SnMoO4 (I41/a, #88), (001)-oriented surface by ML-r2SCAN+rVV10 → ionisation energy 6.52 eV
Pt2GeS2 (Pbcn), (110) surface by ML-r2SCAN meta-GGA → ionisation energy 5.41 eV